Machine-learning estimates, not calculations

monoclinic ZrO2 (P21/c), vacancy of O next to a vacancy of O
functional: estimated HSE06
pair binding energy ((Vac_O-Vac_O)^+1 formed from Vac_O^0 + Vac_O^+1, energy released on pairing): 0.2 eV

tetragonal GeO2, Li substituting for Ge next to Mg substituting for Ge
functional: ML-predicted HSE06
pair binding energy ((Li_Ge-Mg_Ge)^-1 formed from Li_Ge^0 + Mg_Ge^-1, energy released on pairing): 1.58 eV

diamond-cubic Ge (Fd-3m), N on Ge's site next to interstitial Ge
functional: surrogate HSE06
remark: shallow levels aren't counted
charge-state transition level (+1/−1) under the CBM: 0.1 eV

hexagonal GaN, Cl interstitial next to the F interstitial
functional: ML-estimated HSE06
pair binding energy ((Cl_i-F_i)^-2 formed from Cl_i^-1 + F_i^-1, energy released on pairing): 0.31 eV

beta-Ga2O3, Cu substituting for Ga next to Sr substituting for Ga
functional: estimated HSE06
pair binding energy ((Cu_Ga-Sr_Ga)^+1 formed from Cu_Ga^+1 + Sr_Ga^0, energy released on pairing): 0.8 eV

zinc-blende ZnSe (F-43m, cubic), Cu interstitial next to the N interstitial
functional: ML-estimated HSE06
pair binding energy ((Cu_i-N_i)^0 formed from Cu_i^+1 + N_i^-1, energy released on pairing): 0.99 eV

SiC (P63mc, hexagonal), diffusion of Si-site Cr via Si vacancies, 4H, +2 charge state
functional: estimated HSE06
migration barrier: 5.78 eV

diamond cubic Si, Mn interstitial next to the N interstitial
functional: ML-predicted HSE06
pair binding energy ((Mn_i-N_i)^+1 formed from Mn_i^+1 + N_i^0, energy released on pairing): 2.12 eV

cubic Y2O3 (Ia-3), Ag on Y's site next to Ti on Y's site
functional: ML-predicted HSE06
pair binding energy (EF at midgap, energy released on pairing): 0.87 eV

AlN (P63mc, hexagonal), interstitial Mn diffusion, wurtzite, +1 charge state
functional: ML-r2SCAN
migration barrier: 2.61 eV

hafnon (HfSiO4), Re substituting for Hf next to Zr substituting for Si
functional: surrogate HSE06
pair binding energy ((Re_Hf-Zr_Si)^-4 formed from Re_Hf^-3 + Zr_Si^-1, energy released on pairing): 0.77 eV

HfO2 (P21/c, monoclinic), diffusion of Hf-site Y via Hf vacancies, monoclinic, -5 charge state
functional: ML-r2SCAN
migration barrier: 2.72 eV

cubic BAs (F-43m), Se on As's site next to interstitial Cu
functional: ML-estimated HSE06
pair binding energy (EF at midgap, energy released on pairing): -0.48 eV

rutile TiO2 (P42/mnm, tetragonal), As substituting for Ti next to a Ti vacancy defect
functional: ML-estimated HSE06
pair binding energy ((As_Ti-Vac_Ti)^+1 formed from As_Ti^+1 + Vac_Ti^0, energy released on pairing): 0.26 eV

cubic GaAs, Al substituting for Ga next to a Ga-on-As antisite
functional: ML-estimated HSE06
pair binding energy ((Al_Ga-Ga_As)^-1 formed from Al_Ga^0 + Ga_As^-1, energy released on pairing): 0.1 eV

alpha-quartz SiO2 (P3221, trigonal), N substituting for O next to Zn substituting for Si
functional: estimated HSE06
remark: shallow levels aren't counted
charge-state transition level (0/−1) referenced to the VBM: 2.65 eV

In2O3 (Ia-3, cubic), interstitial As diffusion, bixbyite, +1 charge state
functional: surrogate r2SCAN
migration barrier: 1.08 eV

wurtzite BeO (P63mc, hexagonal), Sc substituting for Be next to the Cr interstitial
functional: ML-estimated HSE06
remark: shallow levels aren't counted
charge-state transition level (0/−1) referenced to the VBM: 7.43 eV

CuAu-type In0.5Ga0.5As, Ta substituting for Ga next to the vanadium interstitial, ordered mixed crystal
functional: surrogate HSE06
remark: shallow levels aren't counted
charge-state transition level (+3/+2) referenced to the VBM: 0.01 eV

InGaZnO4 (P2/m, monoclinic), W substituting for In next to Zr substituting for In, ordered mixed crystal
functional: ML-estimated HSE06
remark: shallow levels aren't counted
charge-state transition level (+3/+2) referenced to the VBM: 2.37 eV

2H-MoS2 (P63/mmc), O on S's site next to interstitial Cu
functional: ML-predicted HSE06
remark: shallow levels aren't counted
charge-state transition level (0/−1) referenced to the VBM: 1.38 eV

zincite (ZnO), Al substituting for Zn next to I substituting for O
functional: estimated HSE06
pair binding energy ((Al_Zn-I_O)^+2 formed from Al_Zn^+1 + I_O^+1, energy released on pairing): -0.71 eV

hexagonal La2O3 (P-3m1), C on La's site next to interstitial Cl
functional: ML-estimated HSE06
pair binding energy ((C_La-Cl_i)^+4 formed from C_La^+3 + Cl_i^+1, energy released on pairing): 0.93 eV

α-Al2O3 (R-3c), interstitial Cl next to interstitial F
functional: estimated HSE06
pair binding energy (neutral pair from neutral constituents, energy released on pairing): 2.65 eV

MgO (Fm-3m, cubic), Ca substituting for Mg next to the F interstitial
functional: ML-HSE06
pair binding energy (neutral pair from neutral constituents, energy released on pairing): 0.43 eV

rhombohedral LaAlO3, Si substituting for Al next to Zn substituting for La
functional: ML-predicted HSE06
remark: shallow levels aren't counted
charge-state transition level (+2/+1) referenced to the VBM: 0.27 eV

sinoite (Si2N2O), F substituting for O next to Lu substituting for Si
functional: estimated HSE06
remark: shallow levels aren't counted
charge-state transition level (+1/0) referenced to the VBM: 0.58 eV

h-BN (P63/mmc, hexagonal), F substituting for N next to Si substituting for B
functional: estimated HSE06
remark: shallow levels aren't counted
charge-state transition level (+1/0) referenced to the VBM: 3.93 eV

Ag (Fm-3m, cubic), diffusion of Ag-site Lu via Ag vacancies, fcc
functional: ML-predicted r2SCAN
migration barrier: 0.77 eV